ML-r²SCAN+rVV10 shifted to the HSE06 gap gives BiAuF6 [P-1] a ν$_{d}$ of 21.1.

ML-r²SCAN shifted to the HSE06 gap predicts that Ce(GaH4)3 [Fm-3c] has a ν$_{d}$ of 39.8.

ML-r²SCAN shifted to the HSE06 gap predicts that Fr$_{3}$La(AsS$_{4}$)$_{2}$ [P$\bar{3}$m1, no. 164] has a ν$_{d}$ of 15.9.

ML-r²SCAN+rVV10 shifted to the HSE06 gap gives C10H16Br4S [C2/c] a ν$_{d}$ of 23.0.

ML-r²SCAN shifted to the HSE06 gap+SOC gives Na$_{2}$CdBr$_{2}$Cl$_{2}$ [Ama2, no. 40] a ν$_{d}$ of 30.1.

ML-r²SCAN shifted to the HSE06 gap+SOC predicts that BaZnP2O7 [P21/c] has a ν$_{d}$ of 72.

ML-r²SCAN+U shifted to the HSE06 gap gives NaCaFeO$_{2}$F$_{2}$ [P4/nmm, no. 129] a ν$_{d}$ of 22.1.

ML-r²SCAN shifted to the HSE06 gap gives SrMg2H6 [P4/mmm] a ν$_{d}$ of 22.5.

ML-r²SCAN+rVV10 shifted to the HSE06 gap gives C$_{8}$H$_{8}$N$_{2}$O$_{4}$ [P$\bar{1}$, no. 2] a ν$_{d}$ of 19.7.

ML-r²SCAN+rVV10 shifted to the HSE06 gap gives FrRb2NbGePtS7 [P-1] a ν$_{d}$ of 10.7.

ML-r²SCAN shifted to the HSE06 gap predicts that Li$_{2}$IrCuH$_{6}$ [P$\bar{3}$m1, no. 164] has a ν$_{d}$ of 13.0.

ML-r²SCAN shifted to the HSE06 gap predicts that LiMgGaF$_{6}$ [P$\bar{3}$1c, no. 163] has a ν$_{d}$ of 116.

ML-r²SCAN+U+rVV10 shifted to the HSE06 gap gives Rb$_{6}$MnCl$_{8}$ [Fm$\bar{3}$m, no. 225] a ν$_{d}$ of 47.4.

ML-r²SCAN+rVV10 shifted to the HSE06 gap predicts that SnCl$_{2}$ [P6$_{3}$/m, no. 176] has a ν$_{d}$ of 16.2.

ML-r²SCAN+U+rVV10 shifted to the HSE06 gap predicts that SrXeF$_{6}$ [P2$_{1}$/c, no. 14] has a ν$_{d}$ of 33.1.

ML-r²SCAN shifted to the HSE06 gap gives KCsF$_{3}$ [C2/m, no. 12] a ν$_{d}$ of 16.4.

ML-r²SCAN+rVV10 shifted to the HSE06 gap predicts that H$_{2}$BOF$_{3}$ [P2$_{1}$/c, no. 14] has a ν$_{d}$ of 129.

ML-r²SCAN+rVV10 shifted to the HSE06 gap gives Ca$_{2}$SeCl$_{2}$ [R$\bar{3}$m, no. 166] a ν$_{d}$ of 26.7.

ML-r²SCAN shifted to the HSE06 gap+SOC gives ordered Rb$_{0.4}$Li$_{0.6}$F [Ibam, no. 72] a ν$_{d}$ of 99.

ML-r²SCAN+U shifted to the HSE06 gap gives AlCrGa$_{9}$BO$_{18}$ [C2, no. 5] a ν$_{d}$ of 48.6.

ML-r²SCAN+U shifted to the HSE06 gap gives Rb$_{6}$In$_{4}$Te$_{5}$Br$_{25}$O$_{5}$ [P1, no. 1] a ν$_{d}$ of 7.3.

ML-r²SCAN shifted to the HSE06 gap predicts that CaTlVO4 [P31c] has a ν$_{d}$ of 22.2.

ML-r²SCAN+rVV10 shifted to the HSE06 gap predicts that KCdAsBr6 [P312] has a ν$_{d}$ of 12.1.

ML-r²SCAN+rVV10 shifted to the HSE06 gap predicts that LaBi3O4Cl4 [Amm2] has a ν$_{d}$ of 23.7.